Ba3Ta3PtAu (space group P-3m1) | ML-r2SCAN+rVV10 | ω_p: 2.80 eV
YNbSi (space group P-31m) | ML-r2SCAN meta-GGA | ω_p: 2.98 eV
Y2Ru3Si (space group R-3m) | ML-r2SCAN meta-GGA | ω_p: 3.72 eV
TiTa6W2 (space group C2/m) | ML-r2SCAN meta-GGA | ω_p: 5.14 eV
Nb2Co5Pt5 (space group C2/m) | ML-r2SCAN meta-GGA | ω_p: 2.85 eV
Er5Ir4Si10 (space group P4/mbm) | ML-r2SCAN meta-GGA | ω_p: 2.93 eV
Sr10TaAl2ZnAg6 (space group P21/m) | ML-r2SCAN meta-GGA | ω_p: 1.80 eV
LaPt2Ge2 (space group Pmma) | ML-r2SCAN meta-GGA | ω_p: 4.18 eV
Y3TaIn6Ga3 (space group Ibam) | ML-r2SCAN meta-GGA | ω_p: 3.03 eV
yttrium trialuminide (space group P63/mmc) | ML-r2SCAN meta-GGA | ω_p: 4.32 eV
W2Rh4Pd (space group R-3m) | ML-r2SCAN meta-GGA | ω_p: 5.13 eV
YTi4Zn3Ir4 (space group P21/m) | ML-r2SCAN meta-GGA | ω_p: 2.46 eV
Ti33N40 (space group P-1) | ML-r2SCAN meta-GGA | ω_p: 2.27 eV
Ti8NO2F2 (space group P2/m) | ML-r2SCAN meta-GGA | ω_p: 2.45 eV
TiCu9In2 (space group P-3) | ML-r2SCAN meta-GGA | ω_p: 3.68 eV
SrAg2Ga3 (space group Cmcm) | ML-r2SCAN meta-GGA | ω_p: 3.32 eV
Ba2CuZrS5 (space group Cmc21) | ML-r2SCAN+rVV10 | ω_p: 1.44 eV
Ru4TiAl5 (space group P4/mmm) | ML-r2SCAN meta-GGA | ω_p: 4.65 eV
Ti3Sn11O7 (space group P1) | ML-r2SCAN meta-GGA | ω_p: 3.43 eV
Os2VSi (space group Fm-3m) | ML-r2SCAN meta-GGA | ω_p: 3.72 eV
La2AgAu6 (space group C2/m) | ML-r2SCAN meta-GGA | ω_p: 3.80 eV
Sr8Pt4Au (space group Cm) | ML-r2SCAN meta-GGA | ω_p: 2.03 eV
Ta3Zn2N (space group P-6m2) | ML-r2SCAN meta-GGA | r2SCAN plasma frequency: 2.96 eV
Sc3ZrIn (space group C2/m) | ML-r2SCAN meta-GGA | ω_p: 2.00 eV
CaNiRuGa2 (space group I-4m2) | ML-r2SCAN meta-GGA | ω_p: 2.42 eV
Sc2CTeSe (space group P3m1) | ML-r2SCAN+rVV10 | ω_p: 2.27 eV
NaY3S4 (space group C2/m) | ML-r2SCAN+rVV10, from the Fermi surface | ⟨ħω_p⟩: 4.05 eV
ordered Mg4.5Zn0.5Al0.25In0.5Ga0.25 (space group Fddd) | ML-r2SCAN meta-GGA | ω_p: 5.80 eV
CrPd6Te (space group P4/mmm) | ML-r2SCAN meta-GGA | ω_p: 2.97 eV
Mn6CH5 (space group C2221) | ML-r2SCAN meta-GGA | ω_p: 2.09 eV
HfCo2Ga (space group I4/mmm) | ML-r2SCAN meta-GGA | ω_p: 3.92 eV
TiMn16V18Cr3 (space group Pmmm) | ML-r2SCAN meta-GGA | ω_p: 3.68 eV